Estimates, from a fitted model

For each compound: ML-estimated Youngs modulus [GPa]; ML-estimated formation enthalpy [eV per atom]; ML-estimated melting point [K]; ML-estimated volume modulus [GPa]; ML-estimated characteristic Debye temperature [K]
Ti0.6Ni1.4 206 -0.38 1500 179 440
oxygen monofluoride (OF) 10.6 -0.08 110 4.48 160
CNi4 194 0.02 1400 211 390
TiZrWC3 (titanium zirconium tungsten carbide) 470 -0.75 3000 272 670
Sr2B5ClSe9 40.8 -0.81 1100 32.7 220
intermetallic Ta0.33Fe0.067Co0.268Al0.335 246 -0.43 1800 197 380
Ti0.8Mo0.2B2 (titanium molybdenum boride) 572 -0.95 3100 253 1100
intermetallic Ti2AlSn 140 -0.46 1700 108 380